Approximate values from a learned model for possibly hypothetical materials.

Within ML-DFT (r2SCAN), Al<sub>3</sub>Ni<sub>6</sub>Si in P2<sub>1</sub>/m is found to have an estimated band gap in the presence of spin-orbit coupling of 0.01 eV. Within ML-r²SCAN+rVV10, Ba2EuS6 in Pn-3m is found to have an estimated band gap in the presence of spin-orbit coupling of 0.01 eV. Within ML-hybrid DFT (HSE06), HgNa<sub>5</sub>Cl<sub>12</sub> in Imm2 is found to have an estimated band gap in the presence of spin-orbit coupling of 1.91 eV. Within ML-DFT (r2SCAN), Zn<sub>3</sub>Ir<sub>2</sub>PdHf<sub>2</sub>Sc in Amm2 is found to have an estimated band gap in the presence of spin-orbit coupling of 0.00 eV.